Estimated by a model fitted to DFT

Pm-3m NiAl(110) on I41/amd WB(001)
functional: ML-estimated r2SCAN+rVV10
work of separation: 3.9 J/m²

La$_2$TiO$_5$ (100) (Pnma) on Sb$_2$Se$_3$ (100) (Pnma)
functional: ML-estimated r2SCAN+rVV10
work of separation: 0.8 J/m²

CaO$_2$ (001) (I4/mmm) on Ca$_2$SiO$_4$ (100) (Pnma)
functional: ML-estimated r2SCAN+rVV10
work of separation: 0.7 J/m²

Ta (110) (Im$\bar{3}$m) on HoTl (100) (Pm$\bar{3}$m)
functional: ML-estimated r2SCAN+rVV10
work of separation: 3.2 J/m²

Cd (0001) on a Bi$_2$O$_3$ (010) substrate
functional: ML-estimated r2SCAN+rVV10
remark: this method failed a lab check: a work of adhesion's change between two substrates
work of separation: 0.5 J/m²

Ta$_5$Si$_3$ (110) (I4/mcm) on HgIn (01$\bar{1}$2) (R$\bar{3}$m)
functional: ML-estimated r2SCAN+rVV10
work of separation: 2.5 J/m²

Sr$_3$Ti$_2$O$_7$ (001) (I4/mmm) on BaF$_2$ (110) (Fm$\bar{3}$m)
functional: ML-estimated r2SCAN+rVV10
work of separation: 0.5 J/m²

GdVO$_4$ (110) (I4$_1$/amd) on KCl (100) (Fm$\bar{3}$m)
functional: ML-estimated r2SCAN+rVV10
work of separation: 0.3 J/m²